Machine-learning estimates, not calculations

Calculations on TaN (10-10) [P-62m] deposited on TbHg (100) [Pm-3m] with ML-estimated r²SCAN+rVV10 yield an ideal work of separation (W_sep) of 3.86 J m⁻². With ML-estimated r²SCAN+rVV10, we obtain for RuAl (100) [Pm-3m] deposited on TaSb2 (10-1) [C2/m] an ideal work of separation (W_sep) of 3.87 J m⁻². Calculations on Fd-3m PrPt2(110) on I4/mcm W5Si3(110) with ML-estimated r²SCAN+rVV10 yield an ideal work of separation (W_sep) of 3.66 J m⁻². With ML-estimated r²SCAN+rVV10, we obtain for NbP (103) [I4_1md] deposited on TaB (001) [Cmcm] an ideal work of separation (W_sep) of 3.5 J m⁻². With ML-estimated r²SCAN+rVV10, we obtain for P63/mmc Ti(10-11) on Pnma Ru2Si(100) an ideal work of separation (W_sep) of 6.13 J m⁻². With ML-estimated r²SCAN+rVV10, we obtain for Pd4S (110) [P-42_1c] deposited on Al (111) [Fm-3m] an ideal work of separation (W_sep) of 4.29 J m⁻². Calculations on SrPd5 (0001) [P6/mmm] deposited on TaO2 (110) [P4_2/mnm] with ML-estimated r²SCAN+rVV10 yield an ideal work of separation (W_sep) of 1.92 J m⁻². Calculations on AgMg (110)/LiNbO3 (11−20) with ML-estimated r²SCAN+rVV10 (remark: this method failed a lab check: a work of adhesion's change between two substrates) yield a separation work of 1.2 J m⁻². Calculations on AuZn (110) [Pm-3m] deposited on Nb21S8 (110) [I4/m] with ML-estimated r²SCAN+rVV10 yield an ideal work of separation (W_sep) of 3.57 J m⁻². With ML-estimated r²SCAN+rVV10, we obtain for Hf (10-10) [P6_3/mmc] deposited on Ta2C (0001) [P-3m1] an ideal work of separation (W_sep) of 4.7 J m⁻². Calculations on Ti2Se (100) [Pnnm] deposited on NbP (103) [I4_1md] with ML-estimated r²SCAN+rVV10 yield an ideal work of separation (W_sep) of 3.63 J m⁻². With ML-estimated r²SCAN+rVV10, we obtain for Mg (10-11) [P6_3/mmc] deposited on CdSiAs2 (101) [I-42d] (remark: this method failed a lab check: work of separation) an ideal work of separation (W_sep) of 1.01 J m⁻².